Machine-learning estimates for known or invented materials (not simulated directly):

When the (112) Fe2Pd3Rh3 surface (Pmmm) is calculated with ML-r²SCAN, the E_ads(H) from r2SCAN is -0.7 eV. When the (001) O12P2SiTeTi surface (P-1) is calculated with ML-r²SCAN, the E_ads(H) from r2SCAN is -1.1 eV. We ran an ML model of the study of adsorption in HSE06+D4 (starting from r2SCAN's structures) on the (111) surface of RuRh3In8 (Pm-3m) and found that its CH3 adsorption energy (HSE06+D4) is 0.6 eV. We ran an ML model of the study of adsorption in HSE06 (starting from r2SCAN's structures) on the (111) surface of Co2TiSi (Fm-3m) and found that its oxygen adsorption energy calculated with the HSE06 hybrid functional is -1.9 eV. We ran ML-r²SCAN on the (100) surface of MgZnSe2 (I-42d) and found that its r²SCAN adsorption energy of HCOO is -0.6 eV. We ran ML-r²SCAN on the (1-11) AgTe4Ti2 surface (P-1) and found that its E_ads(H) from r2SCAN is 0.4 eV. When the (001) Al4GaPTc4 surface (Amm2) is calculated with ML-RPBE, the E_ad of H using RPBE is -0.4 eV. When the (11-20) Ni5Se4 surface (R-3m) is calculated with ML-RPBE, the ΔE_ads(CO) at the RPBE level is -1.1 eV. When the (110) Cu2ZnZr2 surface (P4/mbm) is calculated with an ML model of the study of adsorption in HSE06 (starting from r2SCAN's structures), the hydrogen adsorption energy calculated with the HSE06 hybrid functional is -1.1 eV. We ran ML-RPBE on the (11-20) surface of Al8Co7Ni2Rh (R3) and found that its E_ad of H using RPBE is -0.5 eV. When the (321) Ta surface (Im-3m) is calculated with ML-RPBE, the ΔE_ads(CH3) at the RPBE level is 0.0 eV. We ran an ML model of the study of adsorption in HSE06+D4 (starting from r2SCAN's structures) on the (001) surface of LuCoSi (Pnma) and found that its H2O adsorption energy (HSE06+D4) is -1.2 eV.